- V3As2N3O20 (R3c): ML-GW (G₀W₀@r²SCAN) estimated E_gap 4.43 eV
- BaCa3Tl3Cd2F16 (P21): ML-r2SCAN conduction-band effective mass 8.8 m₀
- (001) Tl2InGaTe4 surface (I-42m): ML-r²SCAN+rVV10 E_vac − E_VBM 4.78 eV
- NiIr8 (I4/mmm): ML-r²SCAN+rVV10, from the Fermi surface average plasma frequency 5.75 eV
- CsBaCuO2 (Pnma): ML-r²SCAN+U hole eff. mass 6.5 m₀
- amorphous Ga-Ge-Te-Sb (32 at.% Ge, 16 at.% Te and 13 at.% Sb, balance Ga): an ML model of a learned potential density (d) 5.13 g/cm³
- Ba2OCd (Amm2), neutral vacant Ba site (Va_Ba), under barium-rich conditions: ML-r2SCAN E_form 1.76 eV
- SrAg2SiOS3 (P1): ML-HSE06 high-frequency dielectric constant 4.97
- Tl2BiReBr6 (P1): ML-HSE06 estimated E_gap 2.02 eV
- ZnSe/GaAsP (P content 50%) heterojunction, pseudomorphic on GaAs(001): ML-HSE06 + SOC (remark: this method failed a lab check) conduction band discontinuity ΔEc (positive if higher in GaAs0.5P0.5) 0.17 eV
- Ti(0001)/ζ-Fe2N-type W2C(101) interface: ML-r²SCAN+rVV10 (remark: this method failed a lab check) W_sep 5.44 J/m2
- amorphous Te-S-Ge (25 at.% S and 18 at.% Ge, balance Te): ML-r²SCAN+rVV10 (remark: a learned potential made the glass) formation energy per atom -0.03 eV atom⁻¹